Output of a DFT surrogate for real and hypothetical materials

According to ML-r2SCAN, GaZn2Ir [P63/mmc] has a shear modulus of 44.6 GPa.